Formula  Theory  Remark  Hole barrier from the first layer into the second [eV]
Al0.875In0.125P/Ga0.1875In0.8125P heterojunction, coherently strained to (001)-oriented GaAs  ML-HSE06+SOC  this method failed a lab check  -0.47
Al0.125In0.875P/Ga0.6875Al0.3125Sb heterojunction, coherently strained to (001)-oriented InAs  ML-HSE06+SOC  this method failed a lab check  -0.77
In0.25Al0.75As0.375Sb0.625/In0.0625Al0.9375As0.5625Sb0.4375 heterojunction, coherently strained to (001)-oriented In0.625Al0.375As  ML-HSE06+SOC  this method failed a lab check  0.34
In0.1875Al0.8125As0.8125P0.1875/Ga0.5In0.5As heterojunction, coherently strained to (001)-oriented GaAs0.5625Sb0.4375  ML-HSE06+SOC  this method failed a lab check  -0.41
GaSb0.25As0.75/Al0.8125Ga0.1875As0.4375Sb0.5625 heterojunction, coherently strained to (110)-oriented GaSb  ML-HSE06+SOC  this method failed a lab check  0.30
InAs/AlSb0.5625P0.4375 heterojunction, coherently strained to (001)-oriented InP  ML-HSE06+SOC  this method failed a lab check  0.19
In0.625Ga0.375As0.875Sb0.125/Al0.125Ga0.875Sb on InP(001)  ML-HSE06+SOC  this method failed a lab check  -0.57
In0.125Ga0.875As0.1875Sb0.8125/In0.1875Al0.8125As0.3125Sb0.6875 heterojunction, coherently strained to (001)-oriented GaSb  ML-HSE06+SOC  this method failed a lab check  0.44
In0.9375Ga0.0625As0.75P0.25/In0.6875Al0.125Ga0.1875As heterojunction, coherently strained to (001)-oriented GaAs  ML-HSE06+SOC  this method failed a lab check  0.02
In0.3125Ga0.6875As0.5625Sb0.4375/Hg0.125Zn0.125Mg0.75S heterojunction, coherently strained to (001)-oriented Si0.5Ge0.5  ML-HSE06+SOC  this method failed a lab check  2.54
ZnTe0.3125Se0.6875/In0.0625Al0.3125Ga0.625As heterojunction, coherently strained to (110)-oriented GaAs  ML-HSE06+SOC  this method failed a lab check  -0.26
Ge0.5Si0.5/Ge0.25Si0.75 heterojunction, coherently strained to (001)-oriented Si  ML-HSE06+SOC  this method failed a lab check  0.26
Ga0.9375In0.0625As/In0.4375Ga0.5625As0.5Sb0.5 heterojunction, coherently strained to (001)-oriented GaAs  ML-HSE06+SOC  this method failed a lab check  -0.79
MgS0.8125Se0.1875/In0.1875Al0.0625Ga0.75As0.375P0.625 on GaP(001)  ML-HSE06+SOC  this method failed a lab check  -2.00
Al0.75In0.25P/Si heterojunction, coherently strained to (001)-oriented Si  ML-HSE06+SOC  this method failed a lab check  -0.40
Mg0.9375Hg0.0625Se/In0.3125Al0.6875As0.3125P0.6875 heterojunction, coherently strained to (001)-oriented InP  ML-HSE06+SOC  this method failed a lab check  -1.19